# Approximate values from a learned model for real and hypothetical materials

Formula	Theory	Remark	Result
tetragonal SrHCl(001) grown on cubic BP(111)B	ML-r2SCAN+rVV10 with HSE06 band edges	-	ΔE_v (SrHCl relative to BP) -0.91 eV
Cmcm CaSO4(010) on Fm-3m SrO(100)	ML-r2SCAN+rVV10 with HSE06 band edges	-	ΔE_v (CaSO4 relative to SrO) -3.12 eV
rhombohedral NaHoS2(10-14) grown on tetragonal CuGaS2(110), fit 2	ML-r2SCAN+rVV10 with HSE06 band edges	4f levels left out	ΔE_v (NaHoS2 relative to CuGaS2) -1.19 eV
orthorhombic Cs2P3(001) grown on hexagonal BaAgSb(10-12), fit 2	ML-r2SCAN+rVV10 with HSE06 band edges	-	ΔE_v (Cs2P3 relative to BaAgSb) -0.26 eV
orthorhombic BaTiO3(100) grown on rhombohedral InGaZnO4(11-20)	ML-r2SCAN+rVV10 with HSE06 band edges	-	ΔE_v (BaTiO3 relative to InGaZnO4) -0.15 eV
I41/a SrMoO4(001) on P63/mmc MoSe2(0001)	ML-r2SCAN+rVV10 with HSE06 band edges	-	ΔE_v (SrMoO4 relative to MoSe2) -2.82 eV
C2/m In2Si2O7(110) on I4/mmm KAgO(110)	ML-r2SCAN+rVV10 with HSE06 band edges	-	ΔE_v (In2Si2O7 relative to KAgO) -1.55 eV
cubic ZnGa2O4(110) grown on monoclinic HfO2(10-1)	ML-r2SCAN+rVV10 with HSE06 band edges	-	ΔE_v (ZnGa2O4 relative to HfO2) -0.44 eV
cubic ZnSe(110) grown on rhombohedral RbHoSe2(0001)	ML-r2SCAN+rVV10 with HSE06 band edges	4f levels left out	ΔE_v (ZnSe relative to RbHoSe2) -2.55 eV
α-Cr2O3(10-11) grown on trigonal SiO2(01-11), fit 3	ML-r2SCAN+rVV10 with HSE06 band edges	-	ΔE_v (Cr2O3 relative to SiO2) 1.73 eV
tetragonal InGaP2(100) [zincblende (110)] grown on monoclinic Ba3P14(10-1)	ML-r2SCAN+rVV10 with HSE06 band edges	-	ΔE_v (InGaP2 relative to Ba3P14) 0.78 eV
triclinic Fe3Al2Si3(001) grown on orthorhombic LaAsTe(100)	ML-r2SCAN+rVV10 with HSE06 band edges	-	ΔE_v (Fe3Al2Si3 relative to LaAsTe) 0.18 eV
enargite Cu3AsS4(010) grown on hexagonal MoS2(0001)	ML-r2SCAN+rVV10 with HSE06 band edges	-	ΔE_v (Cu3AsS4 relative to MoS2) 0.04 eV
orthorhombic SrN6(113) grown on rhombohedral CuGaO2(01-12)	ML-r2SCAN+rVV10 with HSE06 band edges	-	ΔE_v (SrN6 relative to CuGaO2) -1.63 eV
cubic ZnGa2O4(100) grown on tetragonal BaMoO4(001)	ML-r2SCAN+rVV10 with HSE06 band edges	-	ΔE_v (ZnGa2O4 relative to BaMoO4) 0.15 eV
cubic NaCl(100) grown on tetragonal ZnP2(001)	ML-r2SCAN+rVV10 with HSE06 band edges	-	ΔE_v (NaCl relative to ZnP2) -3.16 eV
rock-salt MgO(100) grown on β-ZrMo2O8(001)	ML-r2SCAN+rVV10 with HSE06 band edges	-	ΔE_v (MgO relative to ZrMo2O8) 1.53 eV
Fm-3m SnTe(100) on R-3m BaGeF6(11-20)	ML-r2SCAN+rVV10 with HSE06 band edges	-	ΔE_v (SnTe relative to BaGeF6) 6.50 eV
tetragonal Si3Ge(112) [diamond structure (110)] grown on rhombohedral RbDyO2(10-14)	ML-r2SCAN+rVV10 with HSE06 band edges	4f levels left out	ΔE_v (Si3Ge relative to RbDyO2) 2.78 eV
orthorhombic AlInN2(010) [wurtzite (10-10)] grown on cubic SrTiO3(110)	ML-r2SCAN+rVV10 with HSE06 band edges	-	ΔE_v (AlInN2 relative to SrTiO3) 1.40 eV
P3121 Te(10-10) on Imma Ca3GeO(121), fit 3	ML-r2SCAN+rVV10 with HSE06 band edges	-	ΔE_v (Te relative to Ca3GeO) -0.46 eV
tetragonal BiOF(001) grown on rock-salt NiO(100)	ML-r2SCAN+rVV10 with HSE06 band edges	-	ΔE_v (BiOF relative to NiO) -1.97 eV
cubic InAs(110) grown on olivine-type Ca2GeO4(100)	ML-r2SCAN+rVV10 with HSE06 band edges	-	ΔE_v (InAs relative to Ca2GeO4) 2.46 eV
ilmenite-type CaSnO3(01-12) grown on rhombohedral Al2O3(01-12)	ML-r2SCAN+rVV10 with HSE06 band edges	-	ΔE_v (CaSnO3 relative to Al2O3) 0.04 eV